Approximate values from a learned model for real and hypothetical materials (not calculations)

At the ML-r²SCAN level, Y2Pt9Cu (P4/mmm) shows an ε″ (interband, 1 eV) of 39.

At the ML-r²SCAN level, SrYAu2Sn2 (P-3m1) shows an ε″ (interband, 1 eV) of 15.